Estimated by a model fitted to DFT

fluorite-type NiSi<sub>2</sub> (111)/trigonal CdAs<sub>2</sub>O<sub>6</sub> (10-11) / ML-estimated r2SCAN+rVV10 (remark: this method failed a lab check: work of separation) / work of separation 2 J m⁻²
rutile RuO<sub>2</sub> (100)/cubic BeSe (110) / ML-estimated r2SCAN+rVV10 (remark: this method failed a lab check: work of separation) / work of separation 1.2 J m⁻²
trigonal CaO<sub>2</sub>H<sub>2</sub> (0001)/cubic GaP (111)B / ML-estimated r2SCAN+rVV10 / work of separation 0.6 J m⁻²
tetragonal NbAs (001)/cubic Laves phase HfMo<sub>2</sub> (100) / ML-estimated r2SCAN+rVV10 / work of separation 5 J m⁻²
film of Na (110) on corundum-structured In<sub>2</sub>O<sub>3</sub> (0001) / ML-estimated r2SCAN+rVV10 (remark: this method failed a lab check: a work of adhesion's change between two substrates) / work of separation 1.7 J m⁻²
α-V<sub>3</sub>S (100)/tetragonal WB (001) / ML-estimated r2SCAN+rVV10 / work of separation 3.8 J m⁻²
cubic BaNbO<sub>3</sub> (100)/tetragonal CdSiAs<sub>2</sub> (110) / ML-estimated r2SCAN+rVV10 (remark: this method failed a lab check: work of separation) / work of separation 1.1 J m⁻²
cubic RhSi (100)/AuCu3-type TmIn<sub>3</sub> (110) / ML-estimated r2SCAN+rVV10 / work of separation 2.3 J m⁻²
film of Cd (0001) on WO<sub>3</sub> (−101) / ML-estimated r2SCAN+rVV10 (remark: this method failed a lab check: a work of adhesion's change between two substrates) / work of separation 0.6 J m⁻²
P63/mmc Nb4AlC3(0001) on Pnma Cr3C(001) / ML-estimated r2SCAN+rVV10 / work of separation 5.4 J m⁻²
cubic PrB<sub>6</sub> (111)/hexagonal LaCu<sub>2</sub> (0001) / ML-estimated r2SCAN+rVV10 / work of separation 2.3 J m⁻²
Pm-3m Ti3AlN(110) on Pn-3m Cu2O(110) / ML-estimated r2SCAN+rVV10 (remark: this method failed a lab check: work of separation) / work of separation 3.8 J m⁻²
perovskite SrBiO<sub>3</sub> (010)/orthorhombic Te<sub>2</sub>SO<sub>7</sub> (010) / ML-estimated r2SCAN+rVV10 / work of separation 0.4 J m⁻²
hexagonal Cr<sub>2</sub>AlC (0001)/ferroelectric orthorhombic ZrO<sub>2</sub> (210) / ML-estimated r2SCAN+rVV10 (remark: this method failed a lab check: work of separation) / work of separation 1.8 J m⁻²
D88 Ti<sub>5</sub>Si<sub>3</sub> (10-11)/CsCl-type PrHg (110) / ML-estimated r2SCAN+rVV10 / work of separation 2.3 J m⁻²
tetragonal NbTe<sub>4</sub> (110)/fcc Au (110) / ML-estimated r2SCAN+rVV10 / work of separation 1 J m⁻²